ML estimates for real and hypothetical materials (not first-principles results)

Formula  Space group  System  Theory  Remark  Result
EuNiGe2  Cmcm  (130) surface  ML-r2SCAN  -  workfunction 3.80 eV
Au6ZnGe2  C2/m  -  ML-r2SCAN  -  estimated energy gap 0.00 eV
In3SbP4  Amm2  P(In)  ML-r2SCAN with HSE06 band edges  further charges may be stable  acceptor level (0/1-) above E_v 0.98 eV
ordered Ga0.25Al0.75Sb  P-43m  Si(Al), optimal growth conditions for forming the defect  ML-r2SCAN+rVV10 with HSE06 band edges  further charges may be stable  formation energy with the Fermi level at midgap 0.64 eV
Ru4CuGa5  P4/mmm  -  ML-r2SCAN  -  heat of formation -0.29 eV/atom
CsCl-type VTc(110) deposited on tetragonal SrMoO4(001)  -  -  ML-r2SCAN+rVV10  this method failed a lab check  work of interfacial separation 1.79 J m⁻²
Ti3Ba on top of amorphous HfO2, with 2 interfacial O atoms per nm²  -  -  ML-r2SCAN  a learned potential made the glass; this method failed a lab check  effective gate work function φ_m,eff 3.28 eV
ZnS (zinc sulfide)  P3m1  Cl(S)  ML-r2SCAN with HSE06 band edges  further charges may be stable  donor level (1+/0) above E_v 3.36 eV
YGaH  Cmcm  -  ML-r2SCAN  -  G 52 GPa
MgMnS2 (magnesium manganese sulfide)  P-4m2  neutral v(S), S-rich growth conditions  ML-r2SCAN+rVV10  -  formation energy E_f 4.64 eV
K2CuAs (potassium copper arsenide)  Cmcm  (001) surface  ML-r2SCAN+rVV10  -  E_vac − E_VBM 2.14 eV
BiSbTe3  R3m  H(i)  an ML model of the study of a defect (r2SCAN+rVV10, against HSE06's band edges)  further charges may be stable  mid-gap defect formation energy in the most favourable chemical-potential limit 1.59 eV
Y9GaSe7 (yttrium gallium selenide)  I4/m  -  ML-r2SCAN  -  bulk modulus 75 GPa
Ti2OsB3 (titanium osmium boride)  Pnma  -  ML-r2SCAN  -  bulk modulus 274 GPa
Sb  R-3m  dilute Co solute  ML-r2SCAN+rVV10  -  solution enthalpy referenced to the pure solute element 1.56 eV
Na2Pd3P (sodium palladium phosphide)  P4/mmm  -  ML-HSE06  -  estimated energy gap 0.00 eV